Estimated by a model fitted to DFT

[ML-predicted HSE06] α-Al2O3 (space group R-3c), Be on Al's site next to Li on Al's site (remark: shallow levels aren't counted): (0/-) charge transition level below the CBM = 6.8 eV
[ML-estimated HSE06] zinc oxide, arsenic at the zinc position next to indium at the zinc position: binding energy Eb (isolated defects minus complex) for As_{Zn}³⁺ + In_{Zn}⁺ ⇌ (As_{Zn}-In_{Zn})⁴⁺ = -1.4 eV
[estimated HSE06] 4H-silicon carbide (space group P63mc, no. 186), tellurium at the carbon position next to interstitial oxygen: binding energy Eb (isolated defects minus complex) for Te_{C}⁰ + O_{i}⁰ ⇌ (Te_{C}-O_{i})⁰ = 2.1 eV
[ML-predicted r2SCAN] gallium arsenide, I_{i} diffusion, charge state +1: migration barrier = 1.15 eV
[surrogate HSE06] diamond (carbon), gallium on a lattice site next to interstitial sodium: binding energy Eb (isolated defects minus complex) for neutral defects = 5.77 eV
[surrogate HSE06] germanium, interstitial iron next to interstitial oxygen: binding energy Eb (isolated defects minus complex) for Fermi level in the middle of the gap = 0.41 eV
[ML-predicted HSE06] gallium phosphide, arsenic at the phosphorus position next to oxygen at the phosphorus position: binding energy Eb (isolated defects minus complex) for As_{P}⁰ + O_{P}⁻ ⇌ (As_{P}-O_{P})⁻ = 0.36 eV
[ML-HSE06] silicon, interstitial chromium next to interstitial hydrogen (remark: shallow levels aren't counted): (+/0) charge transition level above the VBM = 0.24 eV
[ML-HSE06] rhombohedral lanthanum aluminate (space group R-3c, no. 167), gallium at the lanthanum position next to magnesium at the aluminum position: binding energy Eb (isolated defects minus complex) for neutral defects = 0.62 eV
[ML-estimated HSE06] β-silicon nitride, lanthanum at the silicon position next to niobium at the silicon position (remark: shallow levels aren't counted): (-/2-) charge transition level above the VBM = 4.68 eV
[surrogate HSE06] ordered Hf0.5Zr0.5O2 (space group Pc, no. 7), tungsten at the hafnium position next to zinc at the zirconium position, an ordered alloy: binding energy Eb (isolated defects minus complex) for neutral defects = 5.32 eV
[ML-predicted HSE06] aluminum nitride, boron at the aluminum position next to interstitial chlorine (remark: shallow levels aren't counted): (+/0) charge transition level above the VBM = 3.11 eV
[surrogate HSE06] rutile germanium dioxide, interstitial beryllium next to interstitial beryllium (remark: shallow levels aren't counted): (4+/2+) charge transition level above the VBM = 3.17 eV
[ML-predicted HSE06] 2H-tungsten diselenide, sodium at the tungsten position next to titanium at the tungsten position: binding energy Eb (isolated defects minus complex) for Na_{W}⁰ + Ti_{W}⁻ ⇌ (Na_{W}-Ti_{W})⁻ = 0.99 eV
[surrogate HSE06] beryllium oxide (space group P63mc, no. 186), P_{i} diffusion, wurtzite, charge state +1: migration barrier = 1.52 eV
[ML-estimated HSE06] Y3Al5O12 (space group Ia-3d), C migration by the interstitial mechanism, garnet, charge 0: migration barrier = 1.46 eV
[ML-estimated HSE06] baddeleyite-type hafnium oxide, sodium at the hafnium position next to tin at the hafnium position: binding energy Eb (isolated defects minus complex) for Na_{Hf}³⁻ + Sn_{Hf}⁰ ⇌ (Na_{Hf}-Sn_{Hf})³⁻ = 0.18 eV
[estimated r2SCAN] aluminum arsenide, Co_{i} diffusion, charge state +1: migration barrier = 0.59 eV
[ML-predicted HSE06] bixbyite In2O3 (space group Ia-3), Lu on In's site next to S on O's site (remark: shallow levels aren't counted): (2+/0) charge transition level above the VBM = 1.65 eV
[ML-estimated HSE06] MgO (space group Fm-3m), Mn on Mg's site next to interstitial C: binding energy Eb (isolated defects minus complex) for Fermi level at the conduction band minimum = 0.59 eV
[surrogate HSE06] α-quartz silica (space group P3221, no. 154), lithium at the silicon position next to interstitial carbon: binding energy Eb (isolated defects minus complex) for Li_{Si}⁰ + C_{i}⁺ ⇌ (Li_{Si}-C_{i})⁺ = 5.99 eV
[surrogate HSE06] SnO (space group P4/nmm), Co migration by the interstitial mechanism, tetragonal, charge 0: migration barrier = 0.56 eV
[ML-predicted HSE06] titanium dioxide (space group P42/mnm, no. 136), Ta_{i} diffusion, rutile, charge state +5: migration barrier = 1.35 eV
[ML-predicted HSE06] monoclinic ZrO2 (space group P21/c), Al on Zr's site next to Fe on Zr's site (remark: shallow levels aren't counted): (+/0) charge transition level above the VBM = 0.9 eV